ML-r2SCAN on a learned potential's paths predicts that platinum vacancy migration in monoclinic Pt5Pd7 [#8] (path: the easiest) has a diffusion barrier of 1.38 eV.